ML estimates for real and hypothetical materials:

1. Ag3NbSe2Te2 (Cmm2), at 300 kelvin: ML-r2SCAN+rVV10 lattice thermal conductivity 1.9 W/m-K
2. CaZnOS (Cmc21), at 300 K: ML-r2SCAN lattice thermal conductivity 7 W/m-K
3. TbMn2O5 (Pbam), at 300 kelvin: ML-r2SCAN+U lattice thermal conductivity 11 W/m-K
4. Mg9Ge5Se3S14 (P2_12_12_1), at 300 kelvin: ML-r2SCAN+rVV10 lattice thermal conductivity 2.9 W/m-K